At the ML-r²SCAN+rVV10 level, GeS$_{5}$Sr$_{2}$Zr (space group Cmc2$_{1}$) (T = 300 K) shows a heat-capacity-weighted anharmonic phonon linewidth as a percentage of frequency of 3.3.
At the ML-r2SCAN meta-GGA level, caesium metaperiodate (CsIO$_{4}$) (space group I4$_{1}$/a) shows an ω$_{max}$ of 864 1/cm.